ML-r²SCAN+rVV10 with HSE06 band edges predicts that N on the Se site (N_Se) in Bi2Te2Se (R-3m, rhombohedral) (under the most favorable growth conditions for the defect) (remark: further charges may be stable) has a defect formation energy E^f for a mid-gap Fermi level of 3.39 eV.
an ML model of the study of a defect (r²SCAN+rVV10, against HSE06's band edges) gives Pb on the Bi site (Pb_Bi) in Bi2Ge2S5 (P-3m1, trigonal) (remark: further charges may be stable) a defect formation enthalpy at mid-gap E_F under the growth conditions most favourable to the defect of -0.04 eV.
ML-r²SCAN with HSE06 band edges gives C on the O site (C_O) in Li6HoB3O9 (P2_1/c, monoclinic) (under the most favorable growth conditions for the defect) (remark: further charges may be stable) a defect formation energy E^f for a mid-gap Fermi level of 4.06 eV.
an ML model of the study of a defect (r²SCAN+rVV10, against HSE06's band edges) gives Mn on the In site (Mn_In) in In2Se5 (indium selenide) (C2/m, monoclinic) (remark: further charges may be stable) a defect formation enthalpy at mid-gap E_F under the growth conditions most favourable to the defect of 0.08 eV.
an ML model of the study of a defect (r²SCAN, against HSE06's band edges) gives Fe on the Ga site (Fe_Ga) in ordered AgGaSe1.5S0.5 (C2, monoclinic) (remark: further charges may be stable) a defect formation enthalpy at mid-gap E_F under the growth conditions most favourable to the defect of 0.25 eV.
ML-r²SCAN with HSE06 band edges gives Sc on the Ca site (Sc_Ca) in CaSiB2O6 (R-3, rhombohedral) (under the most favorable growth conditions for the defect) (remark: further charges may be stable) a defect formation energy E^f for a mid-gap Fermi level of 0.37 eV.
ML-r²SCAN with HSE06 band edges predicts that Nb on the Zr site (Nb_Zr) in ordered Zr0.5Ti0.5O2 (P2/c, monoclinic) (under the most favorable growth conditions for the defect) (remark: further charges may be stable) has a defect formation energy E^f for a mid-gap Fermi level of -0.06 eV.
ML-r²SCAN+rVV10 with HSE06 band edges predicts that I on the S site (I_S) in MgCoS2 (magnesium cobalt sulfide) (R3m, rhombohedral) (under the most favorable growth conditions for the defect) (remark: further charges may be stable) has a defect formation energy E^f for a mid-gap Fermi level of 1.19 eV.
ML-r²SCAN with HSE06 band edges predicts that the O self-interstitial (O_i) in Gd12TiO20 (gadolinium titanium oxide) (I23, cubic) (under the most favorable growth conditions for the defect) (remark: further charges may be stable) has a defect formation energy E^f for a mid-gap Fermi level of 0.56 eV.
an ML model of the study of a defect (r²SCAN, against HSE06's band edges, with one trapped carrier's self-interaction removed) gives H in an interstitial position (H_i) in NdAlO3 (neodymium aluminum oxide) (Imma, orthorhombic) (remark: further charges may be stable) a defect formation enthalpy at mid-gap E_F under the growth conditions most favourable to the defect of 1.87 eV.
ML-r²SCAN with HSE06 band edges predicts that the Lu self-interstitial (Lu_i) in LuVO4 (lutetium vanadium oxide) (C2/m, monoclinic) (under the most favorable growth conditions for the defect) (remark: further charges may be stable) has a defect formation energy E^f for a mid-gap Fermi level of 0.96 eV.
ML-r²SCAN+rVV10 with HSE06 band edges gives Sb on the Te site (Sb_Te) in Cs2Te3 (cesium telluride) (Cmc2_1, orthorhombic) (under the most favorable growth conditions for the defect) (remark: further charges may be stable) a defect formation energy E^f for a mid-gap Fermi level of 0.54 eV.
an ML model of the study of a defect (r²SCAN, against HSE06's band edges) gives F in an interstitial position (F_i) in ordered CaTiGe0.25Si0.75O5 (P1, triclinic) (remark: further charges may be stable) a defect formation enthalpy at mid-gap E_F under the growth conditions most favourable to the defect of 2.02 eV.
ML-r²SCAN with HSE06 band edges gives As on the Sb site (As_Sb) in NbFeSb (niobium iron antimonide) (F-43m, cubic) (under the most favorable growth conditions for the defect) (remark: further charges may be stable) a defect formation energy E^f for a mid-gap Fermi level of 0.38 eV.
ML-r²SCAN with HSE06 band edges gives Mg on the Li site (Mg_Li) in Li3TaO4 (lithium tantalum oxide) (C2/c, monoclinic) (under the most favorable growth conditions for the defect) (remark: further charges may be stable) a defect formation energy E^f for a mid-gap Fermi level of -1.11 eV.
an ML model of the study of a defect (r²SCAN, against HSE06's band edges) gives Ni in an interstitial position (Ni_i) in Ba4Ti3O10 (barium titanium oxide) (Fmm2, orthorhombic) (remark: further charges may be stable) a defect formation enthalpy at mid-gap E_F under the growth conditions most favourable to the defect of 1.79 eV.
ML-r²SCAN with HSE06 band edges predicts that Pd on the Zr site (Pd_Zr) in Zr3RuO8 (zirconium ruthenium oxide) (I-42m, tetragonal) (under the most favorable growth conditions for the defect) (remark: further charges may be stable) has a defect formation energy E^f for a mid-gap Fermi level of 1.49 eV.
an ML model of the study of a defect (r²SCAN, against HSE06's band edges) gives Pd on the Ag site (Pd_Ag) in Cu3Ag3P2S8 (P1, triclinic) (remark: further charges may be stable) a defect formation enthalpy at mid-gap E_F under the growth conditions most favourable to the defect of 1.01 eV.
an ML model of the study of a defect (r²SCAN+rVV10, against HSE06's band edges) gives Zn in an interstitial position (Zn_i) in AgCd2GaTe4 (silver cadmium gallium telluride) (I-42m, tetragonal) (remark: further charges may be stable) a defect formation enthalpy at mid-gap E_F under the growth conditions most favourable to the defect of 1.94 eV.
ML-r²SCAN with HSE06 band edges predicts that Mg on the Sc site (Mg_Sc) in AgScSe2 (silver scandium selenide) (Cm, monoclinic) (under the most favorable growth conditions for the defect) (remark: further charges may be stable) has a defect formation energy E^f for a mid-gap Fermi level of -0.17 eV.
an ML model of the study of a defect (r²SCAN+rVV10, against HSE06's band edges) predicts that interstitial Sc in MoO3 (P21/m) (remark: further charges may be stable) has a defect formation enthalpy at mid-gap E_F under the growth conditions most favourable to the defect of 0.87 eV.
an ML model of the study of a defect (r²SCAN, against HSE06's band edges) gives Pd on the Ga site (Pd_Ga) in ordered In0.25Ga0.75N (Cm, monoclinic) (remark: further charges may be stable) a defect formation enthalpy at mid-gap E_F under the growth conditions most favourable to the defect of 5.63 eV.
an ML model of the study of a defect (r²SCAN, against HSE06's band edges, with one trapped carrier's self-interaction removed) gives Nb on the W site (Nb_W) in LiTi3W7O24 (lithium titanium tungsten oxide) (P2_1/c, monoclinic) (remark: further charges may be stable) a defect formation enthalpy at mid-gap E_F under the growth conditions most favourable to the defect of 0.59 eV.
ML-r²SCAN+rVV10 with HSE06 band edges gives a K-on-S antisite (K_S) in ordered K0.5Rb0.5GaTeS (C2/c, monoclinic) (under the most favorable growth conditions for the defect) (remark: further charges may be stable) a defect formation energy E^f for a mid-gap Fermi level of 1.90 eV.
an ML model of the study of a defect (r²SCAN, against HSE06's band edges, with one trapped carrier's self-interaction removed) predicts that Au on the Zn site (Au_Zn) in ordered ZnSe0.875S0.125 (F-43m, cubic) (remark: further charges may be stable) has a defect formation enthalpy at mid-gap E_F under the growth conditions most favourable to the defect of 0.78 eV.
ML-r²SCAN+rVV10 with HSE06 band edges gives Pt on the Se site (Pt_Se) in CsAs2Se3 (Pnma, orthorhombic) (under the most favorable growth conditions for the defect) (remark: further charges may be stable) a defect formation energy E^f for a mid-gap Fermi level of 1.60 eV.
ML-r²SCAN+rVV10 with HSE06 band edges gives Cl on the Se site (Cl_Se) in HoSe2 (holmium selenide) (P2_1/c, monoclinic) (under the most favorable growth conditions for the defect) (remark: further charges may be stable) a defect formation energy E^f for a mid-gap Fermi level of 0.76 eV.
ML-r²SCAN+rVV10 with HSE06 band edges predicts that a missing Ge atom (v_Ge) in ordered Ge0.5Sn0.5Te (R-3m, rhombohedral) (under the most favorable growth conditions for the defect) (remark: further charges may be stable) has a defect formation energy E^f for a mid-gap Fermi level of -0.64 eV.
ML-r²SCAN+rVV10 with HSE06 band edges gives S on O's site in NbAsO4 (P21/m) (in the growth that favours it most) (remark: further charges may be stable) a defect formation energy E^f for a mid-gap Fermi level of 1.72 eV.
ML-r²SCAN with HSE06 band edges predicts that Cr on the Bi site (Cr_Bi) in Ba2LaBiO6 (barium lanthanum bismuth oxide) (C2/m, monoclinic) (under the most favorable growth conditions for the defect) (remark: further charges may be stable) has a defect formation energy E^f for a mid-gap Fermi level of 1.38 eV.
an ML model of the study of a defect (r²SCAN, against HSE06's band edges) gives P on the O site (P_O) in La3TaO7 (lanthanum tantalum oxide) (Cmcm, orthorhombic) (remark: further charges may be stable) a defect formation enthalpy at mid-gap E_F under the growth conditions most favourable to the defect of 1.91 eV.
an ML model of the study of a defect (r²SCAN, against HSE06's band edges, with one trapped carrier's self-interaction removed) gives Mg in an interstitial position (Mg_i) in Ca3Ga4O9 (calcium gallium oxide) (Cmm2, orthorhombic) (remark: further charges may be stable) a defect formation enthalpy at mid-gap E_F under the growth conditions most favourable to the defect of -0.66 eV.